# Predictions of a model fitted to DFT for materials that may not exist (not simulated directly)

Ni2P in Fm-3m | ML-PBEsol + spin-orbit coupling | bulk resistivity at room temperature 12.1 μΩ cm
Ti-Ta-Co compound Ti7TaCo8 in Fm-3m | ML-PBEsol + spin-orbit coupling | bulk resistivity at room temperature 37.0 μΩ cm
Sc3GaO in Cmmm | ML-r2SCAN meta-GGA | bulk resistivity at room temperature 59 μΩ cm
tin antimonide in Fm-3m | ML-r2SCAN meta-GGA | bulk resistivity at room temperature 8.7 μΩ cm
Hf-Zr-Ni-Sn compound Hf3Zr3NiSn2 in P-62m | ML-DFT (PBEsol) | bulk resistivity at room temperature 52 μΩ cm
Y-Au compound YAu in Pnma | ML-PBEsol + spin-orbit coupling | bulk resistivity at room temperature 45.9 μΩ cm
Ba-Cu-Al compound BaCu2Al5 in Immm | ML-r2SCAN meta-GGA | bulk resistivity at room temperature 12.5 μΩ cm
W-Fe-Cu compound WFe6Cu6 in P6/mmm | ML-DFT (PBEsol) | bulk resistivity at room temperature 26.7 μΩ cm
Cu-In-Mn compound Cu3InMn2 in P-6m2 | ML-r2SCAN meta-GGA | bulk resistivity at room temperature 18.5 μΩ cm
Sr5Pt9P7 in Fmmm | ML-r2SCAN meta-GGA | bulk resistivity at room temperature 108 μΩ cm
Zr5PSb3 in P3m1 | ML-r2SCAN meta-GGA | bulk resistivity at room temperature 79 μΩ cm
Au-Ir compound Au15Ir in Pm-3m | ML-DFT (PBEsol) | bulk resistivity at room temperature 7.9 μΩ cm
lanthanum palladium silicide LaPd4Si in P6/mmm | ML-r2SCAN meta-GGA | bulk resistivity at room temperature 23.0 μΩ cm
Na4Cu2Pd3Se3 in I4/mmm | ML-r2SCAN meta-GGA | bulk resistivity at room temperature 34.7 μΩ cm
hafnium aluminum carbide Hf4AlC2 in Cmcm | ML-r2SCAN meta-GGA | bulk resistivity at room temperature 33.0 μΩ cm
zirconium copper arsenide Zr4CuAs in I422 | ML-r2SCAN meta-GGA | bulk resistivity at room temperature 69 μΩ cm
scandium indium nitride Sc3InN2 in P6_3/mmc | ML-PBEsol + spin-orbit coupling | bulk resistivity at room temperature 19.1 μΩ cm
HfGe2Pd6PtPb in P4mm | ML-r2SCAN meta-GGA | bulk resistivity at room temperature 23.1 μΩ cm
Al6Ge5MoN11 in P2_1/m | ML-r2SCAN meta-GGA | bulk resistivity at room temperature 37.3 μΩ cm
La3IrSb in Pnma | ML-r2SCAN meta-GGA | bulk resistivity at room temperature 214 μΩ cm
Zr3CTe in Cmcm | ML-r2SCAN meta-GGA | bulk resistivity at room temperature 51 μΩ cm
bismuth palladium oxide BiPd3O6 in Cmmm | ML-r2SCAN meta-GGA | bulk resistivity at room temperature 34.2 μΩ cm
Mg-Mn-In-Pd compound Mg8MnIn2Pd in P-1 | ML-r2SCAN meta-GGA | bulk resistivity at room temperature 24.2 μΩ cm
aluminum titanium nitride AlTi4N3 in P6_3/mmc | ML-DFT (PBEsol) | bulk resistivity at room temperature 43.6 μΩ cm